A fitted model's guesses for materials that may not exist (not calculations).

* zirconium lead tin carbide (Zr$_{3}$PbSnC$_{2}$) in P2/m, #10, (111) surface plane: ML-DFT (r2SCAN) work function Φ 3.9 eV
* Ni$_{7}$GeO$_{12}$ in P1, #1: ML-r2SCAN+U incompressibility 197 GPa
* monolayer TiS3 on Rh(100): ML-r2SCAN+rVV10 with HSE06 band edges (remark: this method failed a lab check) n-type SBH 0.1 eV
* MgIr2 on 6H-SiC(0001): ML-r2SCAN with HSE06 band edges (remark: this method failed a lab check) n-type SBH 1.1 eV
* Mg$_{3}$Si$_{2}$B$_{14}$ in Pm, #6: ML-r2SCAN+rVV10 conduction-band effective mass 0.4 m0
* intermetallic YbCrMg$_{5}$ in P4/mmm, #123: ML-DFT (r2SCAN) resistivity ρ at 300 K 16 uOhm cm
* RuIrPTeS2 in P222, (021) surface: ML-r2SCAN+rVV10 ionization potential (IP) 5.0 eV
* (20$\bar{1}$)-oriented La$_{3}$Ga$_{6}$Co$_{7}$Ni$_{2}$Rh$_{2}$ surface in C2/m, #12: ML-RPBE E$_{ads}$(H) from RPBE -0.6 eV